- Hf2GeRhSe9 (space group P2/m), Se migration by the interstitial mechanism, path: the easiest: ML-r2SCAN+rVV10 on a learned potential's paths migration barrier 0.55 eV
- Rb2ScSi4O10F (space group I4/m): ML-r2SCAN electronic contribution to the dielectric constant 2.48
- Ta3V3CoRh5O24 (space group Pmma): ML-r2SCAN+U formation energy from the elements -2.06 eV per atom
- a-Fe–Ta–Si (76 at.% Fe, 6 at.% Ta and 18 at.% Si): ML-r2SCAN (remark: a learned potential made the glass) formation energy per atom (E_form) -0.04 eV per atom
- InFeO3 (space group Pnma), (001) facet, from the bulk band edges: ML-HSE06 VBM depth below vacuum 6.80 eV
- Ir3Al (space group I4/mmm), (111) facet: ML-PBEsol surface energy 2.60 J/m^2
- Bi2SeClOF (space group P-1): ML-r2SCAN (remark: without LO-TO splitting) highest-frequency Γ mode without LO–TO splitting 495 cm^-1
- RbHo2Cu3S5 (space group Cmcm): ML-r2SCAN effective mass of electrons 0.70 mₑ
- Li3Hf7Ir7Cu3Ga3Sb4 (space group R3), (01-12) facet: ML-r2SCAN surface energy 1.73 J/m^2
- Y2RhIn (space group P4/mmm): ML-r2SCAN K_0 79 GPa
- SrLaB12 (space group Fm-3m): ML-vdW-DF-cx formation energy from the elements -0.50 eV per atom
- Sn2NbNi9 (space group P4/mmm), (113) facet: ML-r2SCAN vacuum work function 4.72 eV
- CdAs (space group Pbca), (210) facet: ML-r2SCAN VBM depth below vacuum 4.79 eV
- PtAlF7 (space group P21/c): ML-HSE06+D3 predicted electronic band gap 3.96 eV
- Ta2RhIrGe2 (space group Pm): ML-r2SCAN ε(0) 24.5
- CePt3B (space group P4mm), (109) facet: ML-r2SCAN vacuum work function 3.95 eV
- Pt2B (space group P63/mmc): ML-PBEsol formation energy from the elements -0.21 eV per atom
- Na2UCuF11 (space group I-4): ML-r2SCAN, quasi-harmonic to first order average linear CTE at room temperature (r2SCAN) 29.3 ppm/K
- Rb6S5F2 (space group P1), Rb self-interstitial (Rb_{i}): ML-r2SCAN+rVV10 with HSE06 band edges (remark: further charges may be stable) acceptor ionization energy (0/-) 2.31 eV
- PbTiO3/LaLuO3 heterostructure, (001) orientation, at the in-plane lattice constant of PrScO3: an ML model of a dielectric-dependent hybrid with spin–orbit coupling (remark: this method failed a lab check) barrier height for electrons going from PbTiO3 to LaLuO3 3.65 eV
- NaMg2GaTe4 (space group I-42m): ML-r2SCAN+rVV10 (remark: without LO-TO splitting) highest-frequency Γ mode without LO–TO splitting 260 cm^-1
- AlWN3 (space group P21/m), (001) surface, from the bulk band edges: ML-r2SCAN VBM depth below vacuum 6.57 eV
- melt-quenched amorphous Zr-Sr-O-N (cation ratio Zr:Sr = 51:49, N/(N+O) = 0.48): ML-r2SCAN with HSE06's shift (remark: a learned potential made the glass; this method failed a lab check) predicted optical gap E_opt from Tauc extrapolation 3.00 eV
- C14H28CdN2O12S2 (space group P-1): ML-r2SCAN+rVV10 effective mass of holes 10.7 mₑ
- amorphous Sn33Al28Si26Ga13 oxide: ML-r2SCAN+rVV10 (remark: a learned potential made the glass) density ρ 4.40 g/cc
- BaAu2SiTe4 (space group I-42m): ML-HSE06 predicted electronic band gap 0.22 eV
- LaPd5 on O-terminated diamond(111): ML-r2SCAN with HSE06 band edges (remark: this method failed a lab check) n-SBH 4.27 eV
- melt-quenched amorphous hafnium titanium strontium oxide (Ti/(Hf+Ti+Sr) = 0.1, Sr/(Hf+Ti+Sr) = 0.04): ML-r2SCAN (remark: a learned potential made the glass) ε_s 19.5
- PtSn4 on GaAs(001): ML-r2SCAN energy per unit interface area 0.69 J/m^2
- CdGa2SnP4 (space group I-4): ML-r2SCAN+rVV10 formation energy from the elements -0.30 eV per atom
- Au (space group Fm-3m), dilute Zr solute: ML-r2SCAN solution energy relative to the elemental solute -1.84 eV
- LaSc0.75Y0.25O3/BaHf0.75Sn0.25O3 heterostructure, (001) orientation, at the in-plane lattice constant of PrScO3: an ML model of a dielectric-dependent hybrid with spin–orbit coupling (remark: this method failed a lab check) barrier height for electrons going from LaSc0.75Y0.25O3 to BaHf0.75Sn0.25O3 -0.60 eV